Surrogate-model predictions

{"compound": "monoclinic hafnium oxide", "space_group": "P2₁/c", "system": "I–Zr defect pair (IO–ZrHf)", "method": "ML-HSE06", "E_bind for neutral defects (energy cost of separating the pair) [eV]": 0.38}